Estimates for ideal, clean interfaces

{"formula": "TiN(001) on Sr2TiO4(001) (K2NiF4 structure)", "xc": "ML-r2SCAN+rVV10", "remark": "this method failed a lab check: a work of adhesion's change between two substrates", "W_sep [J m⁻²]": 0.93}
{"formula": "hexagonal MnAs(10-10)/cubic TiW(111) [bcc (111)] interface", "xc": "ML-r2SCAN+rVV10", "W_sep [J m⁻²]": 3.47}
{"formula": "tetragonal TiAl3(001)/tetragonal TiAl(110) interface", "xc": "ML-r2SCAN+rVV10", "W_sep [J m⁻²]": 3.16}
{"formula": "cubic ZrRh3(100)/cubic ZrW2(100) interface", "xc": "ML-r2SCAN+rVV10", "W_sep [J m⁻²]": 5.81}
{"formula": "Fm-3m Ir2P(100) on Fm-3m Al(100)", "xc": "ML-r2SCAN+rVV10", "W_sep [J m⁻²]": 6.47}
{"formula": "hexagonal GaN(10-10)/rhombohedral B6As(01-12) interface", "xc": "ML-r2SCAN+rVV10", "W_sep [J m⁻²]": 3.02}
{"formula": "hexagonal Zr5Al3C(0001)/hexagonal HfB2(0001) interface", "xc": "ML-r2SCAN+rVV10", "W_sep [J m⁻²]": 5.44}
{"formula": "tetragonal CaZnF4(112)/hexagonal CdSe(10-10) interface", "xc": "ML-r2SCAN+rVV10", "W_sep [J m⁻²]": 0.46}
{"formula": "I41/amd YVO4(110) on Pnma LaYO3(110)", "xc": "ML-r2SCAN+rVV10", "W_sep [J m⁻²]": 1.4}
{"formula": "rhombohedral NiS(10-11)/trigonal SiTe2(01-11) interface", "xc": "ML-r2SCAN+rVV10", "W_sep [J m⁻²]": 0.58}
{"formula": "hexagonal WN(0001)/rhombohedral Ni3Se2(10-11) interface", "xc": "ML-r2SCAN+rVV10", "W_sep [J m⁻²]": 3.09}
{"formula": "orthorhombic YCuS2(101)/tetragonal SnO(001) interface", "xc": "ML-r2SCAN+rVV10", "W_sep [J m⁻²]": 0.52}
{"formula": "cubic ScSe(100)/orthorhombic BaCu2S2(001) interface", "xc": "ML-r2SCAN+rVV10", "remark": "this method failed a lab check: work of separation", "W_sep [J m⁻²]": 1.08}
{"formula": "cubic ZrN(100)/cubic LaPb3(100) interface", "xc": "ML-r2SCAN+rVV10", "W_sep [J m⁻²]": 1.29}
{"formula": "tetragonal BaNb4O6(001)/cubic Ca2Nb2O7(110) interface", "xc": "ML-r2SCAN+rVV10", "remark": "this method failed a lab check: work of separation", "W_sep [J m⁻²]": 1.09}
{"formula": "W(100) [Im-3m]/hexagonal MgTe(10-10) interface", "xc": "ML-r2SCAN+rVV10", "remark": "this method failed a lab check: work of separation", "W_sep [J m⁻²]": 1.7}
{"formula": "cubic ZrRu(100)/tetragonal PtS(001) interface", "xc": "ML-r2SCAN+rVV10", "remark": "this method failed a lab check: work of separation", "W_sep [J m⁻²]": 4.05}
{"formula": "Im-3m Mo(110) on Pm-3m YMg(110)", "xc": "ML-r2SCAN+rVV10", "W_sep [J m⁻²]": 3.12}
{"formula": "Al3Sc(111) on Li2SiO3(100) (lithium metasilicate structure)", "xc": "ML-r2SCAN+rVV10", "remark": "this method failed a lab check: a work of adhesion's change between two substrates", "W_sep [J m⁻²]": 0.67}
{"formula": "Pm-3m ScPd3(100) on I4/mmm SnF4(001)", "xc": "ML-r2SCAN+rVV10", "remark": "this method failed a lab check: work of separation", "W_sep [J m⁻²]": 2.28}
{"formula": "cubic BaMoO3(100)/orthorhombic SrNbO3(010) interface", "xc": "ML-r2SCAN+rVV10", "W_sep [J m⁻²]": 3.21}
{"formula": "orthorhombic CaAg(001)/cubic Cu3Au(100) interface", "xc": "ML-r2SCAN+rVV10", "W_sep [J m⁻²]": 2.28}
{"formula": "hexagonal YCu5(11-21)/hexagonal MoC(10-10) interface", "xc": "ML-r2SCAN+rVV10", "W_sep [J m⁻²]": 3.97}
{"formula": "Pca21 Bi2MoO6(110) on P41212 MgAs4(100)", "xc": "ML-r2SCAN+rVV10", "W_sep [J m⁻²]": 0.85}